# Approximate values from a learned model for possibly hypothetical materials (not first-principles results)

Q: What does ML-r2SCAN give for CaCo3SbRh9 (space group P63/mmc, #194)?
A: The vibrational free energy F_vib at T = 200 K is 8 meV/atom.

Task: estimate the ML-r2SCAN+rVV10 result for Zn3Te2S (space group Cc, #9).
Answer: vibrational free energy F_vib at T = 200 K 1 meV/atom

Task: estimate the ML-r2SCAN result for Zn4SiSn2GeAs8 (space group R3c, #161).
Answer: vibrational free energy F_vib at T = 200 K 7 meV/atom

Task: estimate the ML-r2SCAN+U result for CaTa4VO12 (space group P3m1, #156).
Answer: vibrational free energy F_vib at T = 200 K 57 meV/atom

Q: What does ML-r2SCAN give for ScSi3 (space group I4/mmm, #139)?
A: The vibrational free energy F_vib at T = 200 K is 34 meV/atom.

Q: What does ML-r2SCAN give for SrY2Si2O8 (space group P-3c1, #165)?
A: The vibrational free energy F_vib at T = 200 K is 67 meV/atom.

Task: estimate the ML-r2SCAN result for YBi3S6 (space group P21/m).
Answer: vibrational free energy F_vib at T = 200 K 3 meV/atom

Q: What does ML-r2SCAN give for Sr6ScAl(BO3)6 (space group R-3, #148)?
A: The vibrational free energy F_vib at T = 200 K is 81 meV/atom.

Q: What does ML-r2SCAN+U give for SrSc3O6(PO4)2 (space group P21/m, #11)?
A: The vibrational free energy F_vib at T = 200 K is 71 meV/atom.

Q: What does ML-r2SCAN give for europium hydride bromide (space group P4/nmm, #129)?
A: The vibrational free energy F_vib at T = 200 K is 38 meV/atom.

Task: estimate the ML-r2SCAN+U result for Na4MoW2F17 (space group P1, #1).
Answer: vibrational free energy F_vib at T = 200 K 33 meV/atom

Task: estimate the ML-r2SCAN+rVV10 result for Sr2La3Bi3Sb10 (space group P1).
Answer: vibrational free energy F_vib at T = 200 K -24 meV/atom

Task: estimate the ML-r2SCAN result for PPd2W3CS2 (space group P4132, #213).
Answer: vibrational free energy F_vib at T = 200 K 27 meV/atom

Task: estimate the ML-r2SCAN result for Sc3MnC4 (space group Immm, #71).
Answer: vibrational free energy F_vib at T = 200 K 70 meV/atom

Task: estimate the ML-r2SCAN+rVV10 result for Sr2MoBiFe (space group P21/m, #11).
Answer: vibrational free energy F_vib at T = 200 K -12 meV/atom

Q: What does ML-r2SCAN give for BaMg2V6Si2O22 (space group P-3, #147)?
A: The vibrational free energy F_vib at T = 200 K is 73 meV/atom.

Task: estimate the ML-r2SCAN+rVV10 result for Ba5Sn3 (space group P63/mcm, #193).
Answer: vibrational free energy F_vib at T = 200 K -38 meV/atom

Task: estimate the ML-r2SCAN+rVV10 result for CaAgSb (space group Pnma, #62).
Answer: vibrational free energy F_vib at T = 200 K -14 meV/atom

Q: What does ML-r2SCAN give for InBa3O6 (space group P-31c)?
A: The vibrational free energy F_vib at T = 200 K is 20 meV/atom.

Task: estimate the ML-r2SCAN result for H4PdPbO6 (space group R-3c, #167).
Answer: vibrational free energy F_vib at T = 200 K 139 meV/atom

Q: What does ML-r2SCAN give for Li2LaFe4As4 (space group I4/mmm, #139)?
A: The vibrational free energy F_vib at T = 200 K is 13 meV/atom.

Q: What does ML-r2SCAN give for Zr5GaSb3 (space group P63/mcm, #193)?
A: The vibrational free energy F_vib at T = 200 K is 5 meV/atom.

Q: What does ML-r2SCAN+rVV10 give for K6BaCa2Sn3S12 (space group I-42m, #121)?
A: The vibrational free energy F_vib at T = 200 K is 5 meV/atom.

Task: estimate the ML-r2SCAN+rVV10 result for FeC2O8(O2) (space group P-1, #2).
Answer: vibrational free energy F_vib at T = 200 K 78 meV/atom

Q: What does ML-r2SCAN+rVV10 give for Ge4H5FO2 (space group P21/c)?
A: The vibrational free energy F_vib at T = 200 K is 116 meV/atom.

Task: estimate the ML-r2SCAN+U result for SrMn3(P2O7)2 (space group P21/c).
Answer: vibrational free energy F_vib at T = 200 K 78 meV/atom

Q: What does ML-r2SCAN+rVV10 give for Ga2AlSb3 (space group I-4m2, #119)?
A: The vibrational free energy F_vib at T = 200 K is 3 meV/atom.

Task: estimate the ML-r2SCAN result for Ba4CaThGa4O13 (space group R-3c, #167).
Answer: vibrational free energy F_vib at T = 200 K 37 meV/atom

Q: What does ML-r2SCAN+rVV10 give for NbOAt3 (space group C2)?
A: The vibrational free energy F_vib at T = 200 K is -9 meV/atom.

Task: estimate the ML-r2SCAN result for Mg5Al6O14 (space group P21/m, #11).
Answer: vibrational free energy F_vib at T = 200 K 80 meV/atom

Q: What does ML-r2SCAN give for Sr2YVO6 (space group P21/c)?
A: The vibrational free energy F_vib at T = 200 K is 42 meV/atom.

Task: estimate the ML-r2SCAN+rVV10 result for β-zirconium chloronitride.
Answer: vibrational free energy F_vib at T = 200 K 48 meV/atom